Estimated by a model fitted to DFT

Task: estimate the ML-r2SCAN+rVV10 result for cubic V3Ge(111) on an orthorhombic Ca3GeO(011) substrate (remark: this method failed a lab check: work of separation).
Answer: work of separation 2.7 J/m²

Q: What does ML-r2SCAN+rVV10 give for trigonal Ag2BaS2(0001) on a cubic GeTe(111) substrate?
A: The work of separation is 0.7 J/m².

Task: estimate the ML-r2SCAN+rVV10 result for Pm-3m NbRh3(111) on Pa-3 SrN2O6(111) (remark: this method failed a lab check: work of separation).
Answer: work of separation 0.8 J/m²

Task: estimate the ML-r2SCAN+rVV10 result for orthorhombic ScSi(010) on a tetragonal TaRu(110) substrate.
Answer: work of separation 3.2 J/m²